trigonal InYBaCl6 in P312 was studied in ML-r2SCAN+U+rVV10, where its hole effective mass equals 1.96 m_e.
tetragonal BaMgSiSn3O9 in P4/mmm was studied in ML-DFT (r2SCAN), where its static k value equals 20.5.
Within ML-r2SCAN with HSE06's shift, amorphous K57Ni21Ge12P10 oxide (remark: a learned potential made the glass; this method failed a lab check) is found to have a predicted E_Tauc of 4.01 eV.
Within ML-DFT (r2SCAN), Ti2Pd3 on top of Ge (110) is found to have an interfacial energy of 0.24 J/m².
Within ML-r2SCAN with hybrid band edges, the InSb–amorphous La0.7Tm0.3O1.35 interface (remark: a learned potential made the glass; this method failed a lab check; 4f levels left out) is found to have a conduction band offset ΔEc (positive if lower in the semiconductor) of 3.11 eV.
The O_S defect in monoclinic AuGaS2 in Cc was studied in ML-r2SCAN with HSE06 band edges (remark: further charges may be stable), where its (0/−) defect level above the top of the valence band equals 1.99 eV.
The (1 1 -2) surface of monoclinic Pt3Sn4 in C2/m was studied in ML-DFT (r2SCAN), where its workfunction equals 4.51 eV.
Within ML-r2SCAN+rVV10, the (1 0 -1) surface of monoclinic KHfS2F in P21/m is found to have a surface energy σ of 0.39 J/m².
amorphous Si71Cu29 oxynitride with 30% N was studied in ML-r2SCAN+rVV10 (remark: a learned potential made the glass), where its density (d) equals 3.12 g/cm3.
Within ML-r2SCAN+rVV10, amorphous hafnium titanium tantalum lanthanum oxynitride (Hf0.62Ti0.25Ta0.1La0.03O1.018N0.678) (remark: a learned potential made the glass) is found to have a formation energy per atom of -2.77 eV per atom.
Within ML-DFT (r2SCAN), hexagonal CaNiGe in P-6m2 is found to have a bulk modulus B0 of 71 GPa.
Within ML-DFT (r2SCAN), Ca4Mg9Al2Ga2Au2 in R-3m is found to have a plasma frequency of 3.62 eV.
Ga migration by the interstitial mechanism in TlAg2GaS4 in I-4 (charge: 2, path: the easiest) was studied in ML-r2SCAN+rVV10 on a learned potential's paths, where its activation barrier for hopping equals 0.66 eV.
The P_O defect in orthorhombic SnAl2O5 in Cmcm was studied in ML-r2SCAN with HSE06 band edges (remark: further charges may be stable), where its (0/−) defect level above the top of the valence band equals 3.22 eV.
Within ML-DFT (r2SCAN), tetragonal La3CoGe6 in I4/mmm is found to have a G-modulus of 43.5 GPa.
The (1 0 2) surface of tetragonal Cu4Sb in I-42d was studied in ML-DFT (r2SCAN), where its adsorption energy E_ads of C at the r2SCAN level equals 3.53 eV.
Within ML-DFT (r2SCAN), tetragonal ZrZnAl6 in P4/mmm is found to have a formation energy from the elements of -0.22 eV per atom.
A dilute As solute in In in I4/mmm was studied in ML-DFT (r2SCAN), where its ΔH_sol (elemental solute reference) equals 0.44 eV.
monoclinic Bi4V2O11 in C2/c was studied in ML-hybrid DFT (HSE06), where its optical dielectric constant equals 5.14.
Within ML-r2SCANh, rhombohedral K3O4 in R-3m is found to have a formation energy from the elements of -1.03 eV per atom.
The (1 1 0) surface of tetragonal Zn2Nb2Te5 in I41md was studied in ML-r2SCAN+rVV10, where its ionisation energy equals 4.76 eV.
Within ML-r2SCAN with HSE06 band edges, the O_i defect in orthorhombic SnUO4 in Pbcm (at the allowed chemical potentials that minimize its formation energy) (remark: further charges may be stable) is found to have a defect formation enthalpy with the Fermi energy at midgap of 1.48 eV.
tetragonal SrLu3Th14GeN16 in I4/mmm was studied in ML-r2SCAN, from the Fermi surface, where its mean intraband plasma frequency equals 4.45 eV.
Ag (111)/single-layer GaSe was studied in ML-r2SCAN+rVV10 with HSE06 band edges (remark: this method failed a lab check), where its φBn equals 0.59 eV.
Within ML-HSE06 + SOC, In0.9375Al0.0625As0.875Sb0.125/In0.4375Al0.375Ga0.1875Sb on InAs(001) (remark: this method failed a lab check) is found to have a conduction band offset ΔEc (positive if lower in the first layer) of 1.11 eV.
Within an ML model of a dielectric-dependent hybrid + SOC, the BaHfSe3–KNb0.75Ta0.25O3 heterointerface on BaTiO3(001) (remark: this method failed a lab check) is found to have a conduction band offset ΔEc (positive if lower in the first layer) of -0.54 eV.
Within ML-r2SCAN+rVV10, monoclinic C14H9Cu2N5S2 in P21 (for T = 300 K) is found to have a lattice thermal conductivity without isotope scattering of 1.26 W m-1 K-1.
Within ML-r2SCAN+rVV10, monoclinic Rb2GdScO4 in P2/m is found to have a bulk modulus B0 of 100 GPa.
RuAl on top of Cd2SeTe (110) was studied in ML-DFT (r2SCAN), where its interfacial energy equals 1.03 J/m².
the MgAl2O4 (001) (spinel type)/Au (111) interface was studied in ML-r2SCAN+rVV10 (remark: this method failed a lab check), where its work of separation (WoS) equals 0.66 J/m².
Hg0.25Cd0.6875Mg0.0625Te/InSb on GaSb(001) was studied in ML-HSE06 + SOC (remark: this method failed a lab check), where its valence band offset ΔEv (positive if lower in the second layer) equals -0.64 eV.
Within ML-DFT (r2SCAN), rhombohedral Ca3In2(SeO3)6 in R-3c (remark: without LO-TO splitting) is found to have a top zone-centre optical mode of 867 1/cm.